Surrogate-model predictions for possibly hypothetical materials (not calculations)

According to ML-r²SCAN+rVV10, amorphous Sb19Se35Te46 (remark: a learned potential made the glass) has a formation energy relative to the pure elements of 0.00 eV per atom. At the ML-r²SCAN+rVV10 level, the Bi₂TeS₂ (10-3) surface (P2₁) (from the bulk band edges) shows an ionization potential (IP) of 5.43 eV. At the ML-r2SCAN level, Ca₂CuAlO₄ (P4/mmm) (remark: without LO-TO splitting) shows a highest Γ-point phonon frequency of 807 cm-1. According to ML-HSE06, interstitial Li in gallium oxide (C2/m) (remark: further charges may be stable) has a donor level (+/0) above Ev of 4.25 eV. According to ML-r2SCAN, Ca₈PtAg₂ (C2/m) has a B0 of 26.4 GPa. According to ML-r²SCAN+rVV10, LaUS₃ (Pnma) (at 300 kelvin) has a lattice contribution to thermal conductivity in the isotopically pure limit of 2.20 W/mK. According to ML-r2SCAN, Ca₃Cu₁₅Pd₂Pt₁₀ (P-3m1) has a plasma frequency ωp of 3.75 eV. At the ML-DD-r²SCANH with spin-orbit coupling level, C₁₉H₁₂F₆O (Pc) shows a predicted Eg of 5.61 eV.